Surrogate-model predictions

Task: estimate the estimated HSE06 result for the copper-vacancy pair (Cu_Zr–V_Zr) in baddeleyite (ZrO₂).
Answer: association energy for neutral pair from neutral constituents (energy cost of separating the pair) 1.09 eV

Q: What does ML-predicted HSE06 give for the boron-oxygen pair (B_C–O_Si) in 4H-SiC?
A: The association energy for B_C⁻ + O_Si⁺ → (B_C–O_Si)⁰ (energy cost of separating the pair) is 2.23 eV.

Q: What does surrogate HSE06 give for the nitrogen-sodium pair (Nᵢ–Naᵢ) in h-BN?
A: The association energy for neutral pair from neutral constituents (energy cost of separating the pair) is 5.03 eV.

Task: estimate the ML-predicted r²SCAN result for interstitial ruthenium (Ruᵢ) diffusion in ZnSe (1+ charge state).
Answer: migration barrier 0.62 eV

Task: estimate the estimated HSE06 result for the carbon-tin pair (C_Si–Sn_Si) in β-Si₃N₄ (No. 176).
Answer: association energy for E_F at the VBM (energy cost of separating the pair) 0.6 eV

Task: estimate the ML-predicted HSE06 result for Na on Si's site next to interstitial F in α-quartz SiO2 (P3221) (remark: shallow levels aren't counted).
Answer: E_CBM - E(3-/4-) 2.88 eV

Q: What does ML-estimated HSE06 give for In on Hf's site next to Si on O's site in monoclinic HfO2 (P21/c)?
A: The association energy for neutral pair from neutral constituents (energy cost of separating the pair) is 3.24 eV.

Q: What does ML-estimated HSE06 give for the barium-beryllium pair (Ba_Ga–Be_Ga) in GaAs?
A: The association energy for Ba_Ga⁺ + Be_Ga⁻ → (Ba_Ga–Be_Ga)⁰ (energy cost of separating the pair) is 0.7 eV.

Task: estimate the ML-estimated HSE06 result for Cl on N's site next to Zr on Ga's site in wurtzite GaN (P63mc) (remark: shallow levels aren't counted).
Answer: E(3+/+) - E_VBM 2.4 eV

Task: estimate the surrogate HSE06 result for B on La's site next to interstitial Fe in hexagonal La2O3 (P-3m1).
Answer: association energy for neutral pair from neutral constituents (energy cost of separating the pair) 1.18 eV

Task: estimate the estimated HSE06 result for the sulfur-nickel pair (S_C–Niᵢ) in C (No. 227).
Answer: association energy for neutral pair from neutral constituents (energy cost of separating the pair) 2.37 eV

Task: estimate the ML-HSE06 result for a lutetium-vacancy complex (Lu_Ge–V_Ge) in Ge (remark: shallow levels aren't counted).
Answer: E(2-/3-) - E_VBM 0.6 eV

Q: What does ML-HSE06 give for S on N's site next to Sn on Al's site in wurtzite AlN (P63mc)?
A: The association energy for neutral pair from neutral constituents (energy cost of separating the pair) is 2.07 eV.

Q: What does surrogate HSE06 give for the vacancy-beryllium pair (V_O–Beᵢ) in MgO (remark: shallow levels aren't counted)?
A: The E(4+/2+) - E_VBM is 1.42 eV.

Task: estimate the estimated HSE06 result for Ga on Sn's site next to interstitial Co in rutile SnO2 (P42/mnm) (remark: shallow levels aren't counted).
Answer: E_CBM - E(+/0) 0.19 eV

Q: What does ML-estimated HSE06 give for the hafnium-rhenium pair (Hf_Al–Re_Al) in theta-Al₂O₃?
A: The association energy for Hf_Al⁰ + Re_Al⁻ → (Hf_Al–Re_Al)⁻ (energy cost of separating the pair) is 1.09 eV.